Task: estimate the ML-r2SCAN result for Ba2H3NO6 [Imm2].
Answer: max. energy harvesting FoM 1.49 GPa

Task: estimate the ML-r2SCAN result for Fe2Ga2HgP4S [R3m].
Answer: max. energy harvesting FoM 0.58 GPa

Task: estimate the ML-r²SCAN+U and HSE06 result for O6SbScTi [P312].
Answer: max. energy harvesting FoM 0.70 GPa

Task: estimate the ML-r²SCAN+rVV10 and r²SCAN result for CsK3Te6 [Cmc21].
Answer: max. energy harvesting FoM 0.19 GPa